# Output of a DFT surrogate (not first-principles results)

When MgSn<sub>2</sub>O<sub>3</sub> in No. 54 is calculated with ML-HSE06, the electronic permittivity is 5.58. We ran ML-HSE06 on TiTcO4 in C2/m and found that its electronic permittivity is 6.69. We ran ML-HSE06 on BaCa<sub>2</sub>IrF<sub>10</sub> in No. 161 and found that its electronic permittivity is 2.40. When thallium chromate in No. 63 is calculated with ML-r2SCAN, the electronic permittivity is 4.73.